Output of a DFT surrogate for real and hypothetical materials.

Within ML-r²SCAN+U shifted to the HSE06 gap, PuNiEuO6 in P312 is found to have a direct absorption onset at α = 10 μm⁻¹ of 2.25 eV.

Within ML-r²SCAN shifted to the HSE06 gap, SnKF3 in Pnma is found to have a direct absorption onset at α = 10 μm⁻¹ of 4.83 eV.